Surrogate-model predictions

## B-type pentoxide-type Nb2O5(111)–TiAl(101) interface
ML-estimated r2SCAN+rVV10 results
remark: this method failed a lab check: a work of adhesion's change between two substrates
work of separation: 2.3 J/m^2

## P21/m HfS3(001) on R-3m KDyS2(10-14)
ML-estimated r2SCAN+rVV10 results
work of separation: 0.3 J/m^2

## SiC(110) (F-43m)/cubic ZnSe2(110)
ML-estimated r2SCAN+rVV10 results
work of separation: 1.6 J/m^2

## Co(0001) on Ta2O5(111) (B-type pentoxide structure)
ML-estimated r2SCAN+rVV10 results
remark: this method failed a lab check: a work of adhesion's change between two substrates
work of separation: 1.2 J/m^2

## bcc Nb(100)/Heusler Co2FeSi(110)
ML-estimated r2SCAN+rVV10 results
work of separation: 4.5 J/m^2

## cubic LiBr(100)/rhombohedral LiRhO2(10-14)
ML-estimated r2SCAN+rVV10 results
work of separation: 0.7 J/m^2

## C15 NdMg2(111)/AlB2-type YSi2(10-11)
ML-estimated r2SCAN+rVV10 results
work of separation: 2 J/m^2

## P63/mmc Ru(0001) on P21/m TaSe3(001)
ML-estimated r2SCAN+rVV10 results
work of separation: 2.1 J/m^2